# A fitted model's guesses for materials that may not exist (not calculations)

CoSi$_{2}$(111)/WSSe monolayer (Se side down) junction
functional: ML-r²SCAN+rVV10 with HSE06 band edges
remark: this method failed a lab check
Schottky barrier Φ$_{n}$: 1.68 eV

K2HgSnS4 (P21/c)
functional: ML-r²SCAN+rVV10, quasi-harmonic to first order
direction-averaged linear expansion coefficient α$_{L}$(300 K) computed with the r2SCAN functional: 26.4 ppm/K

amorphous Si70La21Al9 oxide
functional: ML-r²SCAN
remark: a learned potential made the glass
static dielectric constant: 7.8

IrVTe$_{4}$ (iridium vanadium telluride) (#8), (010)-oriented surface
functional: ML-RPBE
WF: 4.75 eV

Ca$_{3}$InRhO$_{6}$ (calcium indium rhodium oxide) (#167)
functional: ML-r²SCAN
low-frequency dielectric constant: 14.8

half-Heusler ZrRhBi(210) surface
functional: ML-r²SCAN
E$_{vac}$ − E$_{VBM}$: 3.92 eV

Y$_{3}$AgZn$_{3}$Au$_{2}$ intermetallic (#189)
functional: ML-r²SCAN
plasma energy: 4.16 eV

CaMgPd intermetallic (#63)
functional: ML-r²SCAN+rVV10
enthalpy of formation: -0.55 eV per atom

Al$_{2}$O$_{3}$/AuMg interface
functional: ML-r²SCAN
remark: a learned potential made the glass; this method failed a lab check
Φ$_{m}$,eff: 3.60 eV

MgSe(100)/trigonal GeO$_{2}$(10$\bar{1}$0) interface
functional: ML-r²SCAN+rVV10 with HSE06 band edges
valence band lineup (MgSe measured from GeO$_{2}$): 2.67 eV

Ba$_{4}$HN$_{2}$Cl (#166), at 300 K
functional: ML-r²SCAN
lattice thermal conductivity without isotope scattering: 1.45 W m-1 K-1

NiAsF2 (Pm)
functional: ML-r²SCAN+U+rVV10
predicted VBM–CBM gap: 0.00 eV